Output of a DFT surrogate for known or invented materials:

At the ML-r²SCAN level, the (010) surface of Ta7Mn5 in Cmmm shows a specific surface energy of 2.89 J/m^2.

At the ML-r²SCAN level, the Ru₂Si/InAs (001) metal-semiconductor junction shows an interface energy of 1.15 J/m^2.

According to ML-r²SCAN, Ge and Os on each other's sites in Os5Ge8 in Pmm2 (charge: 0) has a ΔE for site exchange of a nearby atom pair of 3.04 eV.

According to ML-r²SCAN, In₄Pd in R3̄m has a G-modulus of 14.9 GPa.